Calculated results with some random noise added

hafnon, HfSiO4, complex of substitutional Y on the Hf site and the P_Si substitutional defect at nearest-neighbour separation; approximate HSE06; 0/-2 thermodynamic level below the CBM: 1.07 eV
4H-SiC, complex of O occupying one C site and the O_C substitutional defect at nearest-neighbour separation; approximate HSE06 (remark: O_C–O_C(+4) may not be converged); transition level below conduction band (+4/+2): 2.6 eV
monoclinic HfO2, nearest-neighbor pair of In at a Hf site and Ca substituting for Hf; approximate HSE06 (remark: the host may rearrange around Ca_Hf–In_Hf(0); the host may rearrange around Ca_Hf–In_Hf(-1)); depth of the 0/-1 level below the CBM: 4.82 eV
wurtzite AlN, nearest-neighbour pair of Ca on the Al sublattice and Mg on the Al sublattice; approximate HSE06; 0/-1 thermodynamic level below the CBM: 4.45 eV